Estimates, from a fitted model

For each compound: ML-estimated static permittivity; ML-estimated volume per atom [Å³]; ML-estimated energy gap [electronvolts]; ML-estimated thermal conductivity λ [W/(m K)]; ML-estimated formation enthalpy [eV/at.]
CsBiP4S12, 12.2, 26, 2.2, 0.9, -0.47
Ba$_{2}$YbNbCe$_{0.0135}$Pr$_{0.0045}$O$_{6.036}$, 34.5, 14.7, 3.9, 3.0, -3.46
Li$_{9}$SnCl$_{3}$O$_{5}$, 8.3, 12.2, 5.3, 2.4, -2.12
gold iodide (AuI$_{3}$), 8.3, 38, 1.0, 0.71, -0.06
europium manganese tantalum oxide (EuMnTaO$_{6}$) (space group Pnma), 25.8, 12.1, 2.4, 2.9, -2.91
K$_{2}$Dy$_{2}$ZrSi$_{3}$O$_{12}$, 10.8, 14.2, 5.8, 1.8, -3.37
strontium magnesium scandium oxide (SrMgSc$_{2}$O$_{5}$) (space group Pnma), 16.0, 12.2, 5.3, 3.0, -3.57
Gd$_{6}$SO$_{12}$, 15.0, 13.9, 5.4, 2.6, -3.47
TiCrO3, 19.6, 10.1, 1.0, 5.0, -2.84
neodymium holmium niobium oxide (Nd$_{2}$HoNbO$_{7}$), 26.9, 13.8, 3.8, 0.9, -3.59
Cs3Fe0.8Al1.2F9, 6.5, 17.4, 4.4, 1.5, -3.31
Ba$_{2}$Y$_{0.9}$La$_{0.1}$NbCe$_{0.016}$O$_{6.032}$, 44.0, 15.2, 3.8, 2.7, -3.42
cesium gold chloride (CsAuCl$_{4}$), 5.1, 31, 2.4, 0.69, -1.09
Ba2Mg0.85Ni0.15MoO6, 18.6, 13.2, 2.3, 3.6, -2.84
KBa$_{2}$Cl$_{2}$O$_{2}$, 10.9, 25, 3.0, 1.3, -2.63
CaGe$_{2}$(BiO$_{4}$)$_{2}$, 22.4, 14.4, 3.7, 1.3, -1.93
Ba2Y0.96Lu0.04NbCe0.016O6.032, 42.6, 15.0, 3.8, 3.1, -3.43
Ba$_{4}$TeO$_{6}$, 17.2, 19.2, 3.3, 1.0, -2.58
Si$_{2}$As$_{2}$O, 10.4, 20, 2.0, 7.1, -0.84
strontium vanadium fluoride (SrV$_{2}$F$_{12}$), 5.6, 14.3, 3.8, 1.3, -3.04
Mg0.6Ca3.4SbPO, 19.3, 23, 1.6, 1.8, -1.78
Ba2GeO4 (space group Fd-3m), 14.2, 17.0, 4.9, 2.2, -2.81
SrRu0.64Mn0.36O3, 26.7, 12.1, 0.59, 2.3, -2.26
MnPbSe2O8, 16.0, 13.8, 3.3, 1.5, -1.19
InAsO4, 8.9, 12.8, 4.0, 11, -1.69
EuTiFe$_{3}$SbO$_{9}$, 25.7, 11.2, 1.6, 2.7, -2.26
chromium vanadium oxide (Cr$_{0.31}$V$_{0.69}$O$_{2}$), 15.1, 11.2, 1.4, 3.9, -2.42
lithium strontium vanadium sulfide (LiSrVS$_{4}$), 11.7, 23, 1.8, 1.4, -1.43
CsFe$_{0.3}$B$_{0.7}$C$_{4}$O$_{8}$, 4.38, 14.6, 3.1, 1.9, -1.58
Sr4Fe4Re6SO32, 10.0, 14.1, 1.9, 1.8, -2.05
manganese iron oxide (Mn$_{0.372}$Fe$_{0.558}$O), 19.0, 10.7, 1.9, 4.9, -1.71
NaH$_{2}$Sb$_{3}$O$_{9}$ (space group P-1), 11.3, 11.4, 3.7, 3.9, -1.57